These calculated values have been blurred a little, so none is exact.

Modelling the junction between AlAs and GaAs on Al0.125Ga0.875As(001) with approximate HSE06+SOC, one finds that the ΔEc (GaAs relative to AlAs) is -0.1 eV.
The value we adopt for the approximate r²SCAN energy barrier for three-dimensional migration of F hopping between interstitial positions in rhombohedral LiTaO3 (1+ charge state) (remark: The r2SCAN search in 80 sites also met a path whose top is at only about 2.2 eV; At the highest saddle the closed shell isn't the lowest electronic state) is 2.33 eV.
System: the O-doped Mo Σ3(112) GB (substitution at the open site, 2-fold cell); functional: approximate LDA (VASP, on a learned potential's structure, mesh ang: 40); ΔE_seg per defect: 0.00 eV.
With the approximate LDA (VASP, on a learned potential's structure) functional, the ΔE_seg per defect for the C-doped Cu Σ7(123) grain boundary (interstitial site 2) works out to about -1.15 eV.
